* P4/nmm AgLaOS(001) on F-43m AlP(100): ML-r2SCAN+rVV10 (remark: this method failed a lab check) W_sep 1.85 J/m²
* MgCaBaSbP in Cmc21, orthorhombic, at 300 K: ML-r2SCAN+rVV10 phonon thermal conductivity of the isotopically pure crystal 2.57 W/m·K
* SiV4S8 in I-4m2, tetragonal: ML-DFT-r2SCAN average electron effective mass 1.43 mₑ
* C6H2CdN2O4 in P21/c, monoclinic, (10-2) face, from the bulk band edges: ML-DFT-r2SCAN ionization potential (IP) 6.81 eV
* RhGaCsF6 in Imma, orthorhombic: ML-r2SCAN+U average electron effective mass 3.9 mₑ
* Ca0.59Hf0.41Ox glass: ML-r2SCAN with HSE06's shift (remark: a learned potential made the glass; this method failed a lab check) predicted E_Tauc 5.35 eV
* Cu3AuBi8 in R-3, (21-30) surface: ML-RPBE OH adsorption energy using the revised PBE functional of Hammer, Hansen and Nørskov 0.37 eV
* YSiF7 in P21, F vacancy: ML-r2SCAN with HSE06 band edges (remark: further charges may be stable) transition level ε(+1/0) measured from the VBM 7.31 eV